Q: What does ML-r2SCAN meta-GGA give for CaZn2BiN [P4/mmm]?
A: The σ_abs/V for a small spherical nanoparticle in water at λ = 700–1350 nm is 3.8 μm²/μm³.